Task: estimate the ML-r²SCAN result for Y2Au3Ga4Al [P-4m2, #115].
Answer: dip reflectivity R_dip 50.1 %